A fitted model's guesses for possibly hypothetical materials

crystal  symmetry  system  method  remark  result
Ra3CaSi3P2O15  P63/m  -  ML-r²SCAN+U  -  electronic part of the relative permittivity (ε_el) 2.88
tin monosulfide (100) [Pnma] deposited on CaGa2P2(10-10) [P63/mmc]  -  -  ML-r²SCAN+rVV10 with HSE06 band edges  -  band offset VBM(SnS) − VBM(CaGa2P2) -1.58 eV
YAgMgF6  P42nm  Zr on Y's site  ML-DD-RSH-CAM  further charges may be stable  ε(+/0) − E_v 6.55 eV
Mg9Sb2AsN3  No. 123  -  ML-r2SCAN meta-GGA  -  E_form -0.80 eV atom⁻¹
amorphous Te18Si11Se71  -  -  an ML model of a learned potential  -  volumetric mass density 4.16 g/cm³
NaNdW2O8 (sodium neodymium tungstate)  No. 82  -  ML-r2SCAN meta-GGA  4f levels left out  predicted VBM–CBM gap 4.53 eV
AgSb4F13  No. 82  -  ML-r2SCAN meta-GGA  -  electron effective mass m* 1.95 m_0
BiCrSnO6  P42nm  (100) surface  ML-r²SCAN+U+rVV10  -  valence band maximum below the vacuum level 7.09 eV
monolayer MoSSe (Se side down) on Rh(100)  -  -  ML-r²SCAN+rVV10 with HSE06 band edges  this method failed a lab check  n-type SBH 1.04 eV
film of titanium monosilicide (110) [Pnma] on zinc sulfide (110) [F-43m], lattice match 4  -  -  ML-r²SCAN+rVV10  this method failed a lab check  separation work 1.13 J/m^2
ordered TlGaTe1.5S0.5  No. 5  S monovacancy  ML-DD-RSH-CAM  further charges may be stable  ε(0/-) − E_v 1.16 eV
BaB2S4  No. 14  (010)-oriented surface, from the bulk band edges  ML-r2SCAN meta-GGA  -  valence band maximum below the vacuum level 5.58 eV
BaCuGa5  No. 123  (102)-oriented surface  ML-r2SCAN meta-GGA  -  work function φ 3.31 eV
CdGaPS  No. 160  -  ML-r²SCANh  -  ε_s 9.9
Sr0.5Ba0.5HfO3/lanthanum lutetium oxide (substrate: Ba0.5Pb0.5Zr0.5Sn0.5O3(001))  -  -  an ML model of a dielectric-dependent hybrid with spin–orbit coupling  this method failed a lab check  band offset CBM(LaLuO3) − CBM(Ba0.5Sr0.5HfO3) 1.31 eV
Ba2YAlCr2O7  Ima2  -  ML-r²SCAN+U  -  effective hole mass 3.5 m_0
Ag2HfTiO5  No. 139  -  ML-HSE06 hybrid DFT  -  electronic part of the relative permittivity (ε_el) 4.57
Mn2CoSi3  No. 4  (10-2)-oriented surface  ML-r2SCAN meta-GGA  -  work function φ 4.62 eV
Ba6Cr3FeO12  C2  -  ML-r²SCAN+U and PBEsol+U  -  ε_s 18.5
film of Co2FeAl(110) [Fm-3m] on FeAl6(001) [Cmcm]  -  -  ML-r²SCAN+rVV10  this method failed a lab check  separation work 3.77 J/m^2
amorphous W40Te29Se31  -  -  ML-r²SCAN+rVV10  a learned potential made the glass  Young's modulus 47.0 GPa
BaCu9Ge4  No. 140  (110)-oriented surface  ML-r2SCAN meta-GGA  -  work function φ 2.98 eV
Ca16Zr15RuO48  P-1  -  ML-r2SCAN meta-GGA  -  predicted VBM–CBM gap 0.85 eV
Hf2TiVSb2  No. 47  -  ML-DFT-LDA  -  bulk modulus 147 GPa
ordered Sr1.5Ca0.5TeO  No. 63  -  ML-HSE06 hybrid DFT  -  predicted VBM–CBM gap 2.74 eV
BaGe2O4  No. 2  O monovacancy, in the growth that favours it most  ML-r²SCAN with HSE06 band edges  further charges may be stable  formation energy (E_F = E_g/2) 1.01 eV
Na2AgHgAsSe  No. 164  (11-28)-oriented surface  ML-r²SCAN+rVV10  -  valence band maximum below the vacuum level 4.06 eV
HfNBr in bilayer form  -  -  ML-r²SCAN+rVV10  this method failed a lab check  interfacial work of separation 0.254 J/m^2
NaSbBr4  P2/c  temperature: 300  ML-r²SCAN+rVV10  -  directionally averaged lattice thermal conductivity κ_l at 300 K for a monoisotopic composition (Peierls–Boltzmann equation, r2SCAN) 0.49 W/m·K
nickel(111) on top of tantalum pentoxide (110)  -  -  ML-r²SCAN+rVV10 with HSE06 band edges  -  n-type SBH 1.87 eV
SrSbO2Cl  No. 63  -  ML-r²SCANh  -  electronic part of the relative permittivity (ε_el) 3.67
MgNbI6  No. 163  -  ML-HSE06 hybrid DFT  -  predicted VBM–CBM gap 1.21 eV